- Ba3InP3 (#62): ML-HSE clamped-ion dielectric permittivity ε(∞) 8.0
- InGeSiP (#26), Fe_Ge center, in the growth limit that most favours this defect: ML-r2SCAN+rVV10 with HSE06 band edges (remark: further charges may be stable) formation energy (EF = Eg/2) 2.1 eV
- two-layer Nb2PtSe6: ML-r2SCAN+rVV10 (remark: this method failed a lab check) work of separation 0.35 J/m²
- Gd2CdSe4 (#227): ML-r2SCAN+rVV10 (remark: without LO-TO splitting) highest Γ-point phonon frequency 211 cm-1
- CuAu(101)/LaOBr(001) (matlockite type): ML-r2SCAN+rVV10 (remark: this method failed a lab check) work of separation 0.4 J/m²
- Ba2In2(Ga2O5)(GaO3)2 (#2), (10-1) facet, from the bulk band edges: ML-HSE E_vac − E_VBM 6.8 eV
- Lu2W2C3 (#12): ML-r²SCAN formation energy per atom -0.5 eV/atom
- La2ZnGe (#11): ML-r²SCAN estimated band gap Eg 0.0 eV